Surrogate-model predictions for possibly hypothetical materials.

* Se80Si10Ge10 glass: ML-r²SCAN+D3 (remark: a learned potential made the glass) predicted gap without tail states 1.82 eV
* Li2Ca(C3H2O3N3)4·6H2O in P-1: ML-r²SCAN+rVV10 shear modulus 11.5 GPa
* Ni6Te2Zn in P-62m: ML-r2SCAN meta-GGA resistivity ρ at 300 K 35.8 micro-ohm cm
* BaNbO6SmSr in P-1, (1-12) facet: an ML model of the study of adsorption in HSE06+D4 (starting from r²SCAN's structures) CO adsorption energy (HSE06+D4) -0.92 eV
* amorphous Bi42Ge22Se36: ML-r²SCAN+rVV10 (remark: a learned potential made the glass) tensile modulus 28.3 GPa
* (HfO2)0.678(La2O3)0.149(ZrO2)0.172 glass: ML-r²SCAN+rVV10 (remark: a learned potential made the glass) volumetric mass density 7.94 g/cc
* In in Ag at 450 K: ML-r2SCAN meta-GGA ΔG_seg at grain boundaries -0.14 eV
* Ca4N4Zr in C2/c, (201) facet, from the bulk band edges: ML-HSE06 hybrid DFT ionisation energy 2.82 eV
* Cl6TlW in Cm: ML-r2SCAN meta-GGA predicted E_gap 0.45 eV
* Zr2ZnGa3 in Cmmm, (010) surface: ML-r2SCAN meta-GGA WF 3.97 eV
* monolayer InSe on Bi(01-12): ML-r²SCAN+rVV10 with HSE06 band edges (remark: this method failed a lab check) Schottky barrier to the conduction band 0.22 eV
* cubic GaN (110)/Pr2O2Te (103) heterointerface, lattice match 2: ML-r²SCAN+rVV10 with HSE06 band edges (remark: 4f levels left out) ΔEv (GaN relative to Pr2O2Te) -1.43 eV
* hafnium pyrovanadate (HfV2O7) in C2, O vacancy diffusion, ion charge: -2, path: the easiest: ML-r²SCAN on a learned potential's paths diffusion energy barrier 0.74 eV
* R-3m B6O(01-12) on P63/mmc WSe2(0001): ML-r²SCAN+rVV10 with HSE06 band edges ΔEv (B6O relative to WSe2) -0.99 eV
* Cu2Pb13Zn11Zr13 in R3, neutral Va_Zr center, at the Zr-rich extreme: ML-r2SCAN meta-GGA energy of formation 0.25 eV
* BaIn3Ir2 in P6/mmm: ML-r²SCAN+rVV10 plasma frequency 4.15 eV
* ScAl3N4 (010) [wurtzite (11-20)] deposited on SiO2 (110) [I-42d]: ML-r²SCAN+rVV10 (remark: this method failed a lab check) ideal work of separation (W_sep) 2.53 J/m2
* In3S4 in R-3m, In_S + S_In antisite pair, charge: 0: ML-r²SCAN+rVV10 formation energy of a pair of neighbouring anti-site defects 2.94 eV
* C18H24CdNb10O6 in P-1: ML-r²SCAN+rVV10 mh* 6.5 m₀
* BBiPSb in R3m: ML-r²SCAN+D4 shear modulus 33.3 GPa
* Ga6O18S2Sr3Ti3V in P-1: ML-r2SCAN meta-GGA directionally averaged lattice thermal conductivity κl at 300 K for a monoisotopic composition (Peierls–Boltzmann equation, r2SCAN) 2.76 W/(m K)
* Cd in Pd at 800 K: ML-r2SCAN meta-GGA ΔG_seg at grain boundaries -0.14 eV
* CuFeIO6 in Pc, Cu and I on each other's sites, charge: 0: ML-r2SCAN meta-GGA formation energy of a pair of neighbouring anti-site defects 2.20 eV
* Cd15O16Ru in P1: ML-r2SCAN meta-GGA predicted E_gap 0.00 eV